Surrogate-model predictions

Calculations on the Si_Sn-Ti_Sn complex in rutile SnO2 with ML-estimated HSE06 yield a defect-pair binding energy for Si_Sn(+1) + Ti_Sn(0) → Si_Sn–Ti_Sn(+1) of 0.38 eV. Calculations on the La_Cd-V_Te complex in zinc-blende CdTe (F-43m) with surrogate HSE06 yield a binding energy in the neutral charge state of 0.51 eV. With ML-estimated HSE06, we obtain for a complex of interstitial Co and substitutional Se on the As site at nearest-neighbour separation in zinc-blende GaAs a neutral complex dissociation energy of -0.11 eV. With ML-estimated HSE06, we obtain for a complex of the Y_Ga substitutional defect and the As_N substitutional defect at nearest-neighbour separation in alpha-GaN a binding energy (positive if they attract) (As_N(+1) + Y_Ga(0) → As_N–Y_Ga(+1)) of -0.16 eV. Calculations on the nearest-neighbour configuration of the Lu_Al substitutional defect and one Zr atom in place of a host Al atom in α-Al2O3 with ML-estimated HSE06 yield an energy gain upon Lu_Al(0) + Zr_Al(0) → Lu_Al–Zr_Al(0) of 0.4 eV. Calculations on the nearest-neighbour configuration of a single Ge atom replacing Ga and Zn occupying one Ga site in β-Ga2O3 with ML-predicted HSE06 yield a binding energy of the pair in charge state +1 of 0.15 eV. Calculations on one S atom in place of a host P atom as a nearest neighbour of interstitial N in cubic InP (F-43m) with ML-HSE06 yield a complex binding energy with E_F at mid-gap of 0.42 eV. Calculations on the first-neighbour pair formed by the Zr vacancy and substitutional Y on the Zr site in monoclinic ZrO2 (P21/c) with ML-HSE06 yield a E_B (neutral) of 0.03 eV. Calculations on an extra, interstitial copper atom beside a Pt_Ge substitution in germanium with ML-predicted HSE06 yield a binding energy of the complex formed via Pt_Ge(0) + Cu_i(+1) → Pt_Ge–Cu_i(+1) of 0.39 eV. With estimated HSE06, we obtain for the Al_C-Ru_Si pair in 4H-SiC (P63mc) a charge-conserving binding energy for Al_C(-1) + Ru_Si(-1) → Al_C–Ru_Si(-2) of 0.09 eV. Calculations on a complex of Y on the Zn site and substitutional Y on the Zn sublattice in cubic ZnTe with ML-HSE06 yield a binding energy, neutral complex from neutral partners of 0.69 eV. Calculations on a Be_Hf substitution beside a Ba atom occupying a Hf site in monoclinic HfO2 (P21/c) with ML-estimated HSE06 yield a neutral-state association energy of 2.59 eV. Calculations on nitrogen at the oxygen position next to an interstitial vanadium atom in Cu$_{2}$O (Pn-3m) with ML-hybrid DFT (HSE06) yield an E$_{bind}$ for (N$_{O}$-vanadium$_{i}$)$^{0}$ formed from N$_{O}^{-1}$ + vanadium$_{i}^{+1}$ (energy released on pairing) of 1.12 eV. With surrogate HSE06, we obtain for a complex of arsenic in place of one silicon atom and boron at a silicon site in quartz (SiO2) (P3221) an energy released by the reaction As_Si(-1) + B_Si(-1) → As_Si–B_Si(-2) of -0.58 eV. Calculations on Te in place of one Si atom next to a Co interstitial in Si-I with ML-predicted HSE06 yield a defect-pair binding energy for Te_Si(+2) + Co_i(+1) → Te_Si–Co_i(+3) of -0.83 eV. With ML-predicted HSE06, we obtain for a complex of a single Cl atom replacing O and one Cu atom in an interstitial position at nearest-neighbour separation in rock-salt MgO a binding energy with the Fermi level at the conduction band's bottom of 0.95 eV. Calculations on aluminum replacing a boron atom next to an oxygen atom occupying a nitrogen site in BN (F-43m) with estimated HSE06 yield a charge-neutral pair binding energy of 0.92 eV. Calculations on the V_In defect next to interstitial O in crystalline InGaZnO4, with Ga and Zn ordered in rows with estimated HSE06 yield a binding energy (positive if they attract) (between neutral defects) of 1.67 eV. With estimated HSE06, we obtain for the Sc_Ge-Y_Ge pair in quartz-type GeO2 a binding energy (positive if they attract) (between neutral defects) of 1.16 eV. Calculations on a nearest-neighbor pair of Ti in place of one In atom and an Ag_In substitution in bixbyite In2O3 with ML-HSE06 yield a binding energy (positive if they attract) (Ag_In(-1) + Ti_In(+1) → Ag_In–Ti_In(0)) of 0.69 eV. With ML-predicted HSE06, we obtain for a Sb atom occupying a Si site paired with a Ti_Hf substitution in zircon-type HfSiO4 a pair binding energy (Sb_Si(-1) + Ti_Hf(-1) → Sb_Si–Ti_Hf(-2)) of 0.23 eV. Calculations on Ta occupying one W site in the first coordination shell of Zr on the W sublattice in 2H-WS2 (P63/mmc) with surrogate HSE06 yield a binding energy evaluated at the conduction band's bottom of -1.12 eV.